Machine-learning estimates, not calculations

Q: What does ML-r²SCAN+rVV10 give for the cubic HfRu (110)/orthorhombic Ni3B (010) interface?
A: The ideal work of separation is 4.82 J m-2.

Task: estimate the ML-r²SCAN+rVV10 result for a Ti (0001) coating on TaB (111) (remark: this method has passed no lab check, and failed one on pairs that react).
Answer: ideal work of separation 5.2 J m-2

Task: estimate the ML-r²SCAN+rVV10 result for the monoclinic Ta2Se3 (10-1)/monoclinic ScTaO4 (010) interface (remark: this method failed a lab check: work of separation).
Answer: ideal work of separation 0.31 J m-2

Q: What does ML-r²SCAN+rVV10 give for the tetragonal ZnSnP2 (100)/cubic CaS (100) interface?
A: The ideal work of separation is 0.39 J m-2.